Surrogate-model predictions

formula & symmetry & case & functional & result \\
\hline
polar orthorhombic HfO2 & - & Ba on Hf's site next to C on Hf's site & surrogate HSE06 & binding energy (positive if they attract) (Fermi level at the host's own trapped hole's level) 0.91 eV \\
4H-SiC & P63mc & Si on the C sublattice with Sn at a site normally held by Si as its nearest neighbour & surrogate HSE06 & binding energy associated with Si_C(0) + Sn_Si(0) → Si_C–Sn_Si(0) -0.14 eV \\